These calculated values have been blurred a little, so none is exact.

The approximate HSE prediction for the (0/-1) level's depth below the conduction band minimum of C substituting for N next to Zn substituting for Al in wurtzite AlN is about 4.36 eV.
Going by approximate HSE, the (+2/0) level's depth below the conduction band minimum for F substituting for O next to F substituting for O in cubic Y₂O₃ should be 1.42 eV.
For the (+3/+1) level's depth below the conduction band minimum for an O vacancy next to H in an interstitial position in θ-Al₂O₃ (No. 12) (remark: the atom fills the vacancy), the approximate HSE value is about 4.5 eV.
Within approximate HSE, the (+4/+1) level's depth below the conduction band minimum for N substituting for O next to Y substituting for Zr in tetragonal ZrSiO₄ (No. 141) (remark: N_O–Y_Zr(+4) may not be converged; the host may rearrange around N_O–Y_Zr(+1); the host may rearrange around N_O–Y_Zr(+4)) comes to about 4.61 eV.
Approximate HSE (+2/+1) level's depth below the conduction band minimum for Sc substituting for Ce in ceria (CeO₂) (No. 225) (remark: the host may rearrange around Sc_Ce(+1); the host may rearrange around Sc_Ce(+2)): 2.6 eV.
The (+1/0) level's depth below the conduction band minimum that approximate HSE assigns to F substituting for O next to a La vacancy in A-type La₂O₃ (remark: the host may rearrange around F_O–v_La(+1); the host may rearrange around F_O–v_La(0); F_O–v_La can rearrange into a lower defect) is about 4.2 eV.
Next is Ge substituting for La in hexagonal La₂O₃, where approximate HSE puts the (-1/-3) level's depth below the conduction band minimum at 0.2 eV.
The approximate HSE prediction for the (-1/-2) level's depth below the conduction band minimum of Nb on Mo's site next to a vacancy of S in 2H-MoS2 (P63/mmc) is 0.24 eV.
Applied to N substituting for O next to Si substituting for Zr in m-ZrO₂, approximate HSE gives the (+2/-1) level's depth below the conduction band minimum as about 2.7 eV.
In the case of Nb substituting for Hf next to a Hf vacancy in monoclinic HfO₂ (No. 14) (remark: Nb_Hf–v_Hf(-4) may not be converged; Nb_Hf–v_Hf(-5) may not be converged; Nb_Hf–v_Hf can rearrange into a lower defect; at or just beyond a band edge in HSE06), the (-4/-5) level's depth below the conduction band minimum from approximate HSE is about -0.70 eV.
The entry for F substituting for O next to Si substituting for Hf in ferroelectric orthorhombic HfO₂ records the approximate HSE (+1/-1) level's depth below the conduction band minimum as about 1.63 eV.
Evaluating the (+2/0) level's depth below the conduction band minimum for Sr substituting for Hf next to an O vacancy in ferroelectric orthorhombic HfO₂ (remark: the host may rearrange around Sr_Hf–v_O(+2)) with approximate HSE gives 5.76 eV.
Approximate HSE predicts the (0/-1) level's depth below the conduction band minimum for Na substituting for Cd next to a Cd vacancy in zinc-blende CdTe to be 1.19 eV.
Our approximate HSE estimate of the (+3/+1) level's depth below the conduction band minimum for N substituting for O next to Ti substituting for Hf in monoclinic HfZrO₄ (No. 7, alloy in an ordered configuration) is 3.54 eV.
Evaluating the (0/-1) level's depth below the conduction band minimum for Ga on Si's site next to vanadium (V, which isn't a vacancy) on Si's site in 4H-SiC (P63mc) with approximate HSE gives about 1.68 eV.
